Approximate values from a learned model (not simulated directly):

According to ML-r2SCAN+rVV10, I6H8Cl2B2Pt in Imma has an electron band mass of 0.87 m_0.